# Learned estimates of DFT results for possibly hypothetical materials

| Compound | Symmetry | Functional | Result |
|---|---|---|---|
| K2SrCdF6 | P2_1/c | ML-r²SCAN | density of states effective mass of holes 14.0 m₀ |
| Sc3MnGaSe7 | F222 | ML-r2SCAN and HSE06 | maximum shear piezoelectric charge constant 7.2 pC/N |